formula, space group, case, theory, remark, result
Al5Ga4In3As12, "I-4, #82", "As/Al site exchange, charge: 0", ML-r2SCAN+rVV10, -, E_f (close antisite pair) 2.55 eV
"nickel ditelluride (0001) on top of copper gallium diselenide (110), fit 2", -, -, ML-r2SCAN+rVV10, this method failed a lab check, work of separation 0.34 J m⁻²
Sn4Pd3IrSr2, "P-4m2, #115", -, ML-r²SCAN, -, G 23.0 GPa
SnMgBaSiP4, "Pc, #7", (1 0 0) facet, ML-r²SCAN, -, surface energy per unit area 0.59 J m⁻²